Neural-network predictions for possibly hypothetical materials (not first-principles results).

* ZnS0.3125Te0.6875/Al0.125Ga0.875As0.5625Sb0.4375 on GaAs(001): ML-HSE06 with spin–orbit coupling (remark: this method failed a lab check) conduction band lineup (Al0.125Ga0.875As0.5625Sb0.4375 measured from ZnS0.3125Te0.6875) -0.2 eV